Calculated results with some random noise added

monoclinic HfO₂ (P2₁/c, monoclinic), oxygen-site carbon adjacent to hafnium-site silicon by approximate hybrid DFT (HSE06) (remark: C_O–Si_Hf(+6) has rearranged away from the named sites; C_O–Si_Hf(+6) may not be converged) => transition level above valence band (+6/+4) 1.86 eV